Machine-learning estimates, not calculations

[ML-estimated HSE06] Hf0.5Zr0.5O2 in hafnia's polar orthorhombic form, with Hf and Zr in alternate (001) planes, nearest-neighbor pair of an extra, interstitial lithium atom and cadmium at a hafnium site: fixed-charge binding energy for Cd_Hf(0) + Li_i(+1) → Cd_Hf–Li_i(+1) = 0.47 eV
[ML-HSE06] zinc-blende GaP, first-neighbour pair formed by N at an interstitial site and the Sc_Ga substitutional defect: stabilization energy of the pair in Sc_Ga(0) + N_i(0) → Sc_Ga–N_i(0) = 0.39 eV
[ML-predicted HSE06] cuprite Cu2O, Na on Cu's site next to interstitial H: energy released by the reaction Na_Cu(0) + H_i(0) → Na_Cu–H_i(0) = 0.19 eV
[surrogate HSE06] wurtzite GaN, La on Ga's site next to a vacancy of Ga: fixed-charge binding energy (q = -3) = 0.88 eV
[ML-predicted HSE06] ceria (CeO2) (Fm-3m), Ga_O-Nb_Ce complex: fixed-charge binding energy (q = +1) = 1.35 eV
[surrogate HSE06] h-BN (P63/mmc), Ni interstitial adjacent to the Sn-on-B substitution: Fermi-level-dependent binding energy at the valence band's top = -1.2 eV
[surrogate HSE06] CaF2 (Fm-3m), La on Ca's site next to Te on F's site: pair binding energy (La_Ca(+1) + Te_F(0) → La_Ca–Te_F(+1)) = 0.39 eV
[surrogate HSE06] monoclinic ZrO2, Ba replacing a Zr atom paired with W on the Zr site: binding energy (positive if they attract) (Ba_Zr(+1) + W_Zr(+2) → Ba_Zr–W_Zr(+3)) = -0.17 eV
[estimated HSE06] zincite (ZnO), C on Zn's site next to interstitial Cl: binding energy (positive if they attract) (between neutral defects) = 1.62 eV
[ML-HSE06] 4H-SiC, single Sb atom replacing C paired with the Sc_Si substitutional defect at nearest-neighbour distance: neutral-state association energy = 3.31 eV
[ML-HSE06] hexagonal La2O3, Sn on La's site next to Ti on La's site: binding energy for Sn_La(+1) + Ti_La(+1) → Sn_La–Ti_La(+2) = 0.29 eV
[surrogate HSE06] zinc-blende InP, single Fe atom replacing In immediately neighbouring Zn substituting for In: neutral binding energy = 0.22 eV